{"formula": "MnFe₂Ga₉", "sg": "P4/mmm", "xc": "ML-r2SCAN", "predicted E_gap [eV]": 0.00}
{"formula": "Rb3Ce2YS6", "sg": "C2/m", "xc": "ML-r2SCAN+rVV10", "predicted E_gap [eV]": 0.81}